Surrogate-model predictions

Calculations on the 1NN complex of substitutional S on the O site with substitutional C on the O site in hexagonal La2O3 with surrogate HSE06 yield a binding energy (positive if they attract) (C_O(-2) + S_O(0) → C_O–S_O(-2)) of 0.26 eV.
With ML-HSE06, we obtain for an interstitial Li atom adjacent to one Te atom in place of a host C atom in C in Fd-3m a pair binding energy for a Fermi level at the valence band's top of -1.61 eV.
Calculations on the Nb-on-Ga substitution as a nearest neighbour of the V_O defect in β-Ga2O3 in C2/m with ML-estimated HSE06 yield an energy lowering upon pairing, Nb_Ga(0) + v_O(0) → Nb_Ga–v_O(0) of 0.18 eV.
Calculations on a complex of silicon at a gallium site and interstitial cobalt in hexagonal GaN with ML-HSE06 yield a binding energy of the neutral pair of -0.5 eV.